| Formula | Space group | Functional | Estimated E_gap [eV] |
|---|---|---|---|
| Ba2Na2CaMg2HgSb5 | C2, #5 | ML-HSE06 | 0.00 |
| Ba2YIrO6 | Fm-3m, #225 | ML-HSE06 | 0.73 |
| Ba4TiRe2S12 | R-3m, #166 | ML-HSE06 | 0.04 |
| Ge2Se3S | P3m1, #156 | ML-GW (G0W0 from r2SCAN) | 0.84 |